Estimates from a network trained on simulations for real and hypothetical materials.

We ran ML-r2SCAN+rVV10 with HSE06 band edges on the SiC(110) (zinc blende type)/Ir(001) interface and found that its Schottky barrier Φ_n is 0.91 eV. When monolayer WSe2 on Y(0001) is calculated with ML-r2SCAN+rVV10 with HSE06 band edges (remark: this method failed a lab check), the Schottky barrier Φ_n is 0.73 eV. We ran ML-r2SCAN+rVV10 on a neutral S monovacancy in ZrTeS3 in Pnma, orthorhombic (under sulfur-rich conditions) and found that its formation energy E_f is 1.36 eV. When a neutral Sr monovacancy in SRO in Cmcm, orthorhombic (under strontium-rich conditions) is calculated with ML-r2SCAN meta-GGA, the formation energy E_f is 6.05 eV.